These notes report only estimates from a machine-learned model of what the named methods would give, not calculations or measurements. Some random noise has been added.

The binding energy (cost of moving the two defects far apart, all species neutral) obtained with ML-predicted HSE06 for interstitial N as a nearest neighbour of a substitutional W atom in silicon is 2.4 eV.
For a monovacancy with two S and two Zn substituted in its first shell in silicon, the vacancy-dopant cluster binding energy (amount by which the neutral cluster lies below all its isolated neutral parts) expected from ML-predicted HSE06 is about 9.08 eV.
Checked the ML-predicted HSE06 incremental binding energy (separate cluster and interstitial minus the combined complex, all neutral) for the H_i defect held at the vacancy-centred Al4V cluster in germanium and got about 1.9 eV.
When a single Pd interstitial trapped by the dopant-decorated vacancy SiV in Ge (Fd-3m) is treated with ML-predicted HSE06, the capture energy (drop in energy on adding one neutral interstitial to the neutral cluster) is 3.9 eV.
As for an extra C atom between lattice sites trapped by a cluster of three Ga substituted next to a vacancy in silicon, the attachment energy (one extra neutral interstitial joining a neutral cluster, positive if bound) with ML-predicted HSE06 comes out at 4.4 eV.
Modelling the Li_i defect trapped by the GaV cluster in Si (Fd-3m) with ML-predicted HSE06, one finds that the incremental binding energy (separate cluster and interstitial minus the combined complex, all neutral) is 1.6 eV.
For Se occupying one Ge site immediately neighbouring Ca occupying one Si site in SiGe (F-43m), the defect binding energy (pair and separate parts all uncharged, positive means bound) at the ML-predicted HSE06 level of theory is about 2.7 eV.
What does ML-predicted HSE06 give for the incremental binding energy (separate cluster and interstitial minus the combined complex, all neutral) of an extra Ru atom between lattice sites trapped by the GaV complex in germanium? 3.6 eV.
For the Sr_Si substitutional defect and an interstitial C atom side by side in SiGe, ordered as zinc blende (the real alloy is random), ML-predicted HSE06 gives the binding energy (drop in energy from two distant neutral defects to one neutral pair) as 1.3 eV.
The total binding energy obtained with ML-predicted HSE06 for a vacancy whose nearest neighbours include two Sn and one Ga in Ge (Fd-3m) (remark: all defects neutral) is about 1.9 eV.
With the ML-predicted HSE06 functional, the trap binding energy (last interstitial only, all species neutral, positive if trapped) for interstitial vanadium held at a cluster of three Te substituted next to a vacancy in Ge works out to about 1.81 eV.
Using ML-predicted HSE06, we find that the defect-pair binding energy for Ti at an interstitial site paired with substitutional O on the Si site at nearest-neighbour distance in Si (Fd-3m) (remark: all defects neutral) is 2.5 eV.
Method: ML-predicted HSE06; property: neutral complex binding energy; structure: a vacancy left by a missing Si atom and one N atom in place of a host Ge atom side by side in SiGe, ordered as zinc blende (the real alloy is random); value: 2.15 eV.
Within the ML-predicted HSE06 approximation, the neutral-state binding energy for one Zn atom in place of a host Si atom directly beside Sb at a site normally held by Si in silicon takes the value 1.4 eV.
We consider the 1NN complex of an interstitial Zr atom with interstitial Mn in silicon, for which the ML-predicted HSE06 binding energy (energy released when two neutral defects form a neutral pair) is about 0.6 eV.
Turning to an extra Co atom between lattice sites paired with substitutional O at nearest-neighbour distance in Ge (Fd-3m), the ML-predicted HSE06 pairing energy (isolated neutral defects minus neutral pair, positive if bound) amounts to about 2.08 eV.
For reference, the ML-predicted HSE06 cluster binding energy (isolated neutral vacancy and dopants minus the neutral cluster) for the As2C2V cluster in silicon is about 4.6 eV.
